MgP2O6 in C2/c, at 300 K
functional: ML-r²SCAN+U
cutoff frequency for 90% of the phonon heat transport: 344 1/cm